Surrogate-model predictions

| Formula | Space group | System | Theory | Remark | Result |
|---|---|---|---|---|---|
| zinc-blende ZnTe | - | F on Te's site next to interstitial Ni | surrogate HSE06 | shallow levels aren't counted | transition level above valence band (+2/+1) 0.11 eV |
| Hf0.5Zr0.5O2 in hafnia's polar orthorhombic form, with Hf and Zr in alternate (001) planes | - | O interstitial beside N at an O site | ML-estimated HSE06 | - | energy released by the reaction N_O(-1) + O_i(-2) → N_O–O_i(-3) -0.02 eV |
| 3C-SiC | - | O_C bound to a nearest-neighbour C vacancy in the 0 charge state | ML-predicted HSE06 | - | diffusion barrier 4.2 eV |
| crystalline InGaZnO4, with Ga and Zn ordered in rows | - | complex of the La-on-Ga substitution and substitutional Nb on the Zn site at nearest-neighbour separation | ML-estimated HSE06 | - | equilibrium binding energy at the valence band's top -0.13 eV |
| wurtzite AlN | - | Cl_N-Zn_Al complex | ML-HSE06 | - | pair binding energy for a Fermi level at mid-gap 1.75 eV |
| zinc-blende CdTe | F-43m | Be on Cd's site next to In on Cd's site | ML-predicted HSE06 | - | neutral complex dissociation energy 0.07 eV |
| monoclinic ZrO2 | P21/c | nearest-neighbor pair of nitrogen at an oxygen site and iron substituting for zirconium | estimated HSE06 | shallow levels aren't counted | transition level above valence band (+5/+4) 0.34 eV |
| silicon | - | 1NN complex of N at a site normally held by Si with Ag on the Si sublattice | estimated HSE06 | shallow levels aren't counted | E(+1/0) − E_VBM 0.19 eV |